crystal & symmetry & theory & predicted band gap [eV] \\
\hline
Cu5Te2Se2 & C2/m & ML-DFT-r2SCAN & 0.0 \\